Estimates, from a fitted model

For each compound: ML-estimated band gap [electronvolts]; ML-estimated melting point [K]; ML-estimated tensile modulus [GPa]
KLuS₁.₈₅Se₀.₁₅ | 3.8 1852 76
HoV₂BiO₈ | 2.6 1569 113
C₃₉.₉Ge₀.₁H₄₂ | 3.8 338 8.8
CdBi₀.₁Sb₀.₉S₂Br | 2.1 879 40.9
Bi₁.₁₈Sb₀.₈₂YO₄Cl | 2.2 1341 96
Ni₀.₀₃₉O₃Sc₁.₉₆₁ (R3̄c, No. 167) | 4.9 2613 236
Cs₂In₀.₂Sn₀.₈I₅.₉₃ | 1.2 710 13.1
Pb₀.₁Ba₀.₉SeS₂ | 2.0 1016 42.2